{"compound": "a-HfZrON (36.6 at.% Hf, 1.5 at.% Zr, 33.4 at.% O and 28.5 at.% N)", "method": "ML-r2SCAN with HSE06's shift", "remark": "a learned potential made the glass; this method failed a lab check", "predicted E_Tauc [eV]": 3.26}
{"compound": "a-Se-Te-Ge-Si (24 at.% Te, 11 at.% Ge and 6 at.% Si, balance Se)", "method": "ML-r2SCAN with HSE06's shift", "remark": "a learned potential made the glass; this method failed a lab check", "predicted E_Tauc [eV]": 1.20}
{"compound": "amorphous Zr80Pb20 oxide", "method": "ML-r2SCAN with HSE06's shift", "remark": "a learned potential made the glass; this method failed a lab check", "predicted E_Tauc [eV]": 4.04}
{"compound": "amorphous silicon aluminum lanthanum oxide (Si0.34Al0.34La0.32O1.67)", "method": "ML-r2SCAN with HSE06's shift", "remark": "a learned potential made the glass; this method failed a lab check", "predicted E_Tauc [eV]": 6.34}
{"compound": "amorphous titanium hafnium yttrium oxide (Ti0.5Hf0.34Y0.16O1.92)", "method": "ML-r2SCAN with HSE06's shift", "remark": "a learned potential made the glass; this method failed a lab check", "predicted E_Tauc [eV]": 4.25}
{"compound": "amorphous Ga15Sb13Te65Se7", "method": "ML-r2SCAN with HSE06's shift", "remark": "a learned potential made the glass; this method failed a lab check", "predicted E_Tauc [eV]": 0.68}
{"compound": "amorphous niobium zirconium silicon oxide (Nb0.53Zr0.26Si0.21O2.265)", "method": "ML-r2SCAN with HSE06's shift", "remark": "a learned potential made the glass; this method failed a lab check", "predicted E_Tauc [eV]": 4.38}
{"compound": "a-S-Te-Sb (31 at.% Te and 29 at.% Sb, balance S)", "method": "ML-r2SCAN with HSE06's shift", "remark": "a learned potential made the glass; this method failed a lab check", "predicted E_Tauc [eV]": 0.95}
{"compound": "Nb-Hf metallic glass (41 at.% Hf, balance Nb)", "method": "ML-r2SCAN with HSE06's shift", "remark": "a learned potential made the glass; this method failed a lab check", "predicted E_Tauc [eV]": 2.70}
{"compound": "a-NbSiON (25 at.% Nb, 8.8 at.% Si, 38.4 at.% O and 27.8 at.% N)", "method": "ML-r2SCAN with HSE06's shift", "remark": "a learned potential made the glass; this method failed a lab check", "predicted E_Tauc [eV]": 3.11}
{"compound": "amorphous Hf62Al19Ni19 oxide", "method": "ML-r2SCAN with HSE06's shift", "remark": "a learned potential made the glass; this method failed a lab check", "predicted E_Tauc [eV]": 4.90}
{"compound": "amorphous Zr38Al37Y25 oxynitride with 14% N", "method": "ML-r2SCAN with HSE06's shift", "remark": "a learned potential made the glass; this method failed a lab check", "predicted E_Tauc [eV]": 4.16}
{"compound": "amorphous Si78Te22", "method": "ML-r2SCAN with HSE06's shift", "remark": "a learned potential made the glass; this method failed a lab check", "predicted E_Tauc [eV]": 1.06}
{"compound": "a-Se-Te-Ge (31 at.% Te and 16 at.% Ge, balance Se)", "method": "ML-r2SCAN with HSE06's shift", "remark": "a learned potential made the glass; this method failed a lab check", "predicted E_Tauc [eV]": 1.09}
{"compound": "amorphous hafnium aluminum silicon oxide (Hf0.47Al0.32Si0.21O1.84)", "method": "ML-r2SCAN with HSE06's shift", "remark": "a learned potential made the glass; this method failed a lab check", "predicted E_Tauc [eV]": 5.84}
{"compound": "amorphous In71Mg23W6 oxide", "method": "ML-r2SCAN with HSE06's shift", "remark": "a learned potential made the glass; this method failed a lab check", "predicted E_Tauc [eV]": 2.76}
{"compound": "a-Se-Ge-Si (31 at.% Ge and 10 at.% Si, balance Se)", "method": "ML-r2SCAN with HSE06's shift", "remark": "a learned potential made the glass; this method failed a lab check", "predicted E_Tauc [eV]": 1.44}
{"compound": "amorphous lanthanum tantalum aluminum scandium oxide (La0.5Ta0.23Al0.22Sc0.05O1.73)", "method": "ML-r2SCAN with HSE06's shift", "remark": "a learned potential made the glass; this method failed a lab check", "predicted E_Tauc [eV]": 5.25}
{"compound": "amorphous tin indium lithium oxide (Sn0.58In0.23Li0.19O1.6)", "method": "ML-r2SCAN with HSE06's shift", "remark": "a learned potential made the glass; this method failed a lab check", "predicted E_Tauc [eV]": 2.37}
{"compound": "amorphous aluminum titanium niobium oxide (Al0.47Ti0.43Nb0.1O1.815)", "method": "ML-r2SCAN with HSE06's shift", "remark": "a learned potential made the glass; this method failed a lab check", "predicted E_Tauc [eV]": 4.19}
{"compound": "amorphous tin gallium tantalum oxide (Sn0.51Ga0.35Ta0.14O1.895)", "method": "ML-r2SCAN with HSE06's shift", "remark": "a learned potential made the glass; this method failed a lab check", "predicted E_Tauc [eV]": 3.15}
{"compound": "a-Te-S-Zn-Sb (17 at.% S, 11 at.% Zn and 10 at.% Sb, balance Te)", "method": "ML-r2SCAN with HSE06's shift", "remark": "a learned potential made the glass; this method failed a lab check", "predicted E_Tauc [eV]": 0.65}
{"compound": "amorphous Ti70Nb24W6 oxide", "method": "ML-r2SCAN with HSE06's shift", "remark": "a learned potential made the glass; this method failed a lab check", "predicted E_Tauc [eV]": 4.00}
{"compound": "a-HfAlON (29.2 at.% Hf, 9.2 at.% Al, 40.7 at.% O and 21 at.% N)", "method": "ML-r2SCAN with HSE06's shift", "remark": "a learned potential made the glass; this method failed a lab check", "predicted E_Tauc [eV]": 3.70}